Estimated by a model fitted to DFT

Formula, Symmetry, System, Method, Result
wurtzite GaN, P63mc, Hf on Ga's site next to interstitial C, estimated HSE06, pair binding energy at total charge +2 -0.23 eV
c-BN, -, Al-on-B substitution directly beside substitutional Hf on the B site, surrogate HSE06, binding energy associated with Al_B(0) + Hf_B(+1) → Al_B–Hf_B(+1) -0.08 eV
hexagonal La2O3, -, C_O-W_La pair, estimated HSE06, binding energy of the pair in charge state +2 2.22 eV
4H-SiC, P63mc, F_Si substitutional defect adjacent to the N_i defect, estimated HSE06, charge-conserving binding energy for F_Si(0) + N_i(0) → F_Si–N_i(0) 3.8 eV
bulk 2H-MoS2, -, substitutional Ti on the Mo site directly beside Ta occupying one Mo site, ML-HSE06, binding energy (positive if they attract) (Fermi level at mid-gap) -0.59 eV
wurtzite AlN, -, B on Al's site next to Cl on N's site, ML-estimated HSE06, binding energy of the 0 complex 1.57 eV
monoclinic ZrO2, -, Zn on the Zr sublattice directly beside an interstitial F atom, surrogate HSE06, E_B (neutral) 1.35 eV
wurtzite ZnO, -, interstitial Cr next to interstitial N, ML-HSE06, binding energy (positive if they attract) (Cr_i(+1) + N_i(0) → Cr_i–N_i(+1)) 1.85 eV
cubic In2O3, -, substitutional hafnium on the indium sublattice next to a vacant indium site, surrogate HSE06, "complex binding energy, Hf_In(+1) + v_In(+1) → Hf_In–v_In(+2) 0.15 eV"
monoclinic HfO2, P21/c, complex of F on the O site and substitutional Si on the O sublattice, estimated HSE06, binding energy (positive if they attract) (F_O(-1) + Si_O(-2) → F_O–Si_O(-3)) 0.73 eV
beta-Ga2O3, C2/m, Zn on Ga's site next to interstitial Co, ML-estimated HSE06, binding energy of the +1 complex 1.2 eV
cubic BAs, -, complex of K at an interstitial site and Ga on the B sublattice at nearest-neighbour separation, ML-predicted HSE06, binding energy evaluated at mid-gap 0.17 eV